Estimated by a model fitted to DFT

According to ML-estimated r²SCAN+rVV10, P213 CoSi(111) on F-43m BP(111)B (remark: this method failed a lab check: work of separation) has an interface separation energy of 3.32 J m⁻².
According to ML-estimated r²SCAN+rVV10, face-centered cubic Rh(110)/B2 HoHg(111) has an interface separation energy of 4.29 J m⁻².
At the ML-estimated r²SCAN+rVV10 level, face-centered cubic Al(100)/cubic V$_3$Sn(100) shows an interface separation energy of 3.02 J m⁻².
At the ML-estimated r²SCAN+rVV10 level, I4/mmm WSi2(001) on P4/mmm MnAl(001) shows an interface separation energy of 3.99 J m⁻².
At the ML-estimated r²SCAN+rVV10 level, CsCl-type YAg(100)/face-centered cubic Pb(110) shows an interface separation energy of 2.17 J m⁻².
At the ML-estimated r²SCAN+rVV10 level, orthorhombic IrGe(101)/monoclinic La$_2$Si$_2$O$_7$(001) (remark: this method failed a lab check: work of separation) shows an interface separation energy of 0.97 J m⁻².
According to ML-estimated r²SCAN+rVV10, orthorhombic CdP$_2$(100)/tetragonal CaHCl(001) has an interface separation energy of 0.3 J m⁻².
According to ML-estimated r²SCAN+rVV10, cubic PdCu$_3$(110)/A15 Nb$_3$Te(110) has an interface separation energy of 4.44 J m⁻².